Estimates from a network trained on simulations:

compound & space group & system & functional & remark & result \\
\hline
ZnCoMn$_2$ & #225 & - & ML-r2SCAN & - & average linear thermal expansivity at T = 300 K 14 ×10⁻⁶ K⁻¹ \\
AlHf$_3$Au$_2$ & #63 & - & ML-r2SCAN & - & estimated band gap E$_g$ 0.0 eV \\
C$_{18}$H$_{18}$Br$_2$O$_{10}$ & #2 & - & ML-r2SCAN+rVV10 & - & m$_e$* 7 m_0 \\
Cu(111) in contact with YF$_3$(001) & - & - & ML-r2SCAN+rVV10 with HSE06 band edges & - & n-type Schottky barrier height 4.5 eV \\
ThOS(001) (P4/nmm) deposited on Sr$_3$Sn$_2$O$_7$(100) (Cmcm) & - & - & ML-r2SCAN+rVV10 with HSE06 band edges & - & hole barrier from ThOS into Sr$_3$Sn$_2$O$_7$ 0.1 eV \\
BaTiO$_3$/PbZrO$_3$ heterojunction grown on PbZr$_{0.25}$Sn$_{0.75}$O$_3$(001) & - & - & an ML model of a dielectric-dependent hybrid + spin-orbit coupling & this method failed a lab check & hole barrier from BaTiO$_3$ into PbZrO$_3$ -0.5 eV \\
VNb$_6$Ta$_2$ & #2 & (10$\bar{1}$) facet & ML-r2SCAN & - & workfunction 3.8 eV \\
V$_{10}$Si$_2$Ge$_9$Ru$_3$ & #10 & - & ML-r2SCAN & - & bulk modulus 173 GPa \\